Task: estimate the ML-DFT (r2SCAN) result for the (001) facet of Li₇Zn₄GaN₆ [No. 21] (from the bulk band edges).
Answer: electron affinity 1.99 eV

Task: estimate the ML-DFT (r2SCAN) result for the (102) facet of Tb₃SbO₇ [No. 2] (remark: 4f levels left out).
Answer: predicted surface gap 3.03 eV